Approximate values: calculated results with some random noise added.

At the approximate r2SCAN level, the (0 0 1) in-plane migration barrier (upper bound) for Sc migration by the vacancy mechanism in Ga2O3 (C2/m, β-phase, on Ga's site, paired with a vacancy of Ga, charge -3) (remark: r2SCAN's barrier changed by -0.47 eV from the smaller supercell to the larger, so it may not be converged in the cell's size) is about 2.7 eV.
System: diffusion of interstitial ruthenium in HfSiO4 (I4_1/amd, tetragonal, zircon-type, q=+2) (remark: At the highest saddle the closed shell isn't the lowest electronic state; If the spin changes on the way, to 2 unpaired electrons, the barrier in r2SCAN could be as low as 1.84 eV; If the spin changes on the way, to 2 unpaired electrons, the barrier in HSE06 could be as low as 1.96 eV); functional: approximate r2SCAN; migration barrier ΔEm in all three dimensions (upper limit): 4.3 eV.
The approximate r2SCAN prediction for the migration barrier ΔEm in all three dimensions (upper limit) of Cu migration by the interstitial mechanism in SnO2 (P42/mnm, rutile, charge +1) is 1.5 eV.
For the migration barrier ΔEm in all three dimensions (upper limit) of Ni migration by the interstitial mechanism in BeO (P63mc, wurtzite, charge +2, unpaired electrons: 2), approximate r2SCAN yields about 2.2 eV.
Note that the approximate r2SCAN migration barrier ΔEm in all three dimensions (upper limit) for diffusion of interstitial ruthenium in ordered In0.5Ga0.5As (P-4m2, tetragonal, ordered zinc-blende, q=+2) (remark: At the highest saddle the closed shell isn't the lowest electronic state; If the spin changes on the way, to 2 unpaired electrons, the barrier in r2SCAN could be as low as 0.74 eV; If the spin changes on the way, to 2 unpaired electrons, the barrier in HSE06 could be as low as 0.81 eV) is about 1.7 eV.
Result for diffusion of interstitial bromine in ordered In0.5Ga0.5As (P-4m2, tetragonal, ordered zinc-blende, q=+1), approximate r2SCAN level, migration barrier ΔEm in all three dimensions (upper limit): about 1.44 eV.
System: diffusion of interstitial fluorine in ordered In0.5Ga0.5As (P-4m2, tetragonal, ordered zinc-blende, q=-1) (remark: The lowest form's or the saddle's largest moves, in the smaller cell and then in HSE06, add up to over 0.8 Å, so HSE06's value is less sure); functional: approximate r2SCAN; migration barrier ΔEm in all three dimensions (upper limit): 0.9 eV.
Evaluating the migration barrier ΔEm in all three dimensions (upper limit) for diffusion of interstitial iron in ZnO (q=+3, unpaired electrons: 5) (remark: In r2SCAN a form with the displaced host atom further from the guest, or the host further rearranged, lies up to 0.3 eV below the lowest compact form) with approximate r2SCAN gives about 1.2 eV.
For diffusion of interstitial silicon in GeO2 (P4_2/mnm, tetragonal, rutile, q=+2) (remark: At the lowest form or the saddle a carrier is only weakly bound, and spreads over much of the supercell), we find the approximate r2SCAN migration barrier ΔEm in all three dimensions (upper limit) to be about 1.87 eV.
The entry for diffusion of interstitial magnesium in SiC (P6_3mc, hexagonal, 4H, q=+2) records the approximate r2SCAN migration barrier ΔEm in all three dimensions (upper limit) as about 3.12 eV.
The migration barrier ΔEm in all three dimensions (upper limit) that approximate r2SCAN assigns to V_Ta-mediated Al_Ta diffusion in TaN (P-6m2, hexagonal, WC-type) (remark: 2 of the search's elastic bands or relaxations gave no result, which could hide a lower path) is about 4.16 eV.
For V_O-mediated N_O diffusion in Ga2O3 (C2/m, monoclinic, β-phase, q=-1), we find the approximate r2SCAN migration barrier ΔEm in all three dimensions (upper limit) to be about 4.35 eV.
Entry for diffusion of interstitial nitrogen in Co (P6_3/mmc, hexagonal, hcp): approximate r2SCAN migration barrier ΔEm in all three dimensions (upper limit) = about 1.41 eV.
If approximate r2SCAN is used for diffusion of interstitial tungsten in ordered Hf0.5Zr0.5O2 (Pc, monoclinic, ordered ferroelectric, q=+2), the resulting (0 1 0) in-plane migration barrier (upper bound) is about 3.7 eV.
Question: For diffusion of interstitial potassium in ordered Hf0.5Zr0.5O2 (Pc, monoclinic, ordered ferroelectric, q=+1), what is the (0 1 0) in-plane migration barrier (upper bound) in approximate r2SCAN? Answer: 1.70 eV.
The approximate r2SCAN functional places the migration barrier ΔEm in all three dimensions (upper limit) for Si migration by the vacancy mechanism in HfO2 (P21/c, monoclinic, on Hf's site, paired with a vacancy of Hf, charge -4) at 5.0 eV.
